KNaOsO₄ (I4̄); ML-r2SCAN; electron effective mass m* 7.0 m0